Estimates, from a fitted model

For each compound: ML-estimated linear thermal expansion coefficient [10⁻⁶/K]; ML-estimated Debye temperature Θ_D [K]
Ni(TcO4)2 is 18.4, 326
As0.5P0.5I3 is 31.5, 108
tetragonal TaSiO₄ (I4₁/amd) is 3.8, 605
AgLu₃Na₃B₃S₁₁ is 13.9, 258
B₂Mg₃O₁₂Si₃ is 7.1, 769
EuBr₂·H₂C is 22.3, 183
Cd₂ZnTe₃ is 6.7, 178
WSrO₃ is 8.0, 437
Os₂Cd₂N₇ is 6.5, 355
rhombohedral Zr₂Te₃ (R3̄) is 12.1, 234
MgB₁.₅C₀.₅ is 7.0, 1009
MnBr is 25.6, 178
InBa₃O is 17.7, 171
Mn₂.₉₈Y₀.₀₂Sb₂ is 23.0, 232
cubic Sn₀.₈₂Ge₀.₁₈Te (Fm3̄m) is 19.2, 198
Gd2Ga4S9 is 11.2, 293